Neural-network predictions

With ML-r2SCAN, we obtain for Cs4NiPdBiP3 (Imm2) a predicted band gap Eg of 0.31 eV.
Calculations on Al2InN3 (Cmc21) with ML-r2SCAN yield a total (electronic + ionic) dielectric constant of 9.5.
Calculations on PbZrO3/KTa0.5Nb0.5O3 on KNbO3(001) with an ML model of a dielectric-dependent hybrid + spin-orbit coupling (remark: this method failed a lab check) yield a conduction band offset (KTa0.5Nb0.5O3 relative to PbZrO3) of -0.75 eV.
Calculations on SiGe(001) contacted by VP with ML-r2SCAN yield a specific interface energy γi of 1.63 J m-2.
Calculations on InMgKCl6 (P-31c) with ML-r²SCAN+rVV10 yield an electron effective mass m* of 1.09 m₀.
With ML-r2SCAN, we obtain for CdSe(0001) contacted by NbB2 a specific interface energy γi of 0.79 J m-2.
With ML-HSE06 + spin-orbit coupling, we obtain for the Ge0.625Si0.375–GaAs heterointerface, (001) orientation, at the in-plane lattice constant of GaAs (remark: this method failed a lab check) a conduction band offset (GaAs relative to Si0.375Ge0.625) of 0.12 eV.
With ML-HSE06 + spin-orbit coupling, we obtain for the Al0.0625Ga0.9375P0.6875Sb0.3125–GaAs heterointerface, (001) orientation, at the in-plane lattice constant of GaP (remark: this method failed a lab check) a valence band offset (Al0.0625Ga0.9375P0.6875Sb0.3125 relative to GaAs) of 0.23 eV.
With ML-r²SCAN with HSE06 band edges, we obtain for Gd_Ca in Ca4SrO5 (C2/m) (remark: further charges may be stable; 4f levels left out) a (+/0) level relative to the valence band maximum of 5.19 eV.
Calculations on SiO2-Ta2O5-HfO2-Ga2O3 glass (molar ratio 57.1:14.9:23.8:4.2) with ML-r²SCAN+rVV10 (remark: a learned potential made the glass) yield a density of 4.99 g cm⁻³.
With ML-r²SCAN+rVV10, we obtain for P0.92Ba0.08O1.73N0.43 glass (remark: a learned potential made the glass) a Young's modulus of 63 GPa.
Calculations on ZrInAgS3 (Cmcm) with ML-HSE06 yield a predicted band gap Eg of 0.98 eV.